# Surrogate-model predictions for materials that may not exist (not calculations)

Formula; Space group; Functional; Remark; Result
interface of ZnSe with Zn0.6875Mg0.3125S0.0625Se0.9375 on a (110) GaAs substrate; -; ML-HSE06+SOC; this method failed a lab check; electron barrier from the first layer into the second 0.11 eV
Mg16Zn8Te3Se21; C2, #5; ML-r²SCAN; -; hole mass 1.28 m_e